Machine-learning estimates for materials that may not exist.

We ran an ML model of a dielectric-dependent hybrid + spin-orbit coupling on β-Al1.5Ga0.5O3/β-Al1.5In0.5O3 on β-Ga2O3(010) (remark: this method failed a lab check) and found that its valence band step from the second layer to the first layer is 0.12 eV.

We ran an ML model of a dielectric-dependent hybrid + spin-orbit coupling on LaScO3/KTaO3 on KNbO3(001) (remark: this method failed a lab check) and found that its conduction band step from the first layer to the second layer is -2.57 eV.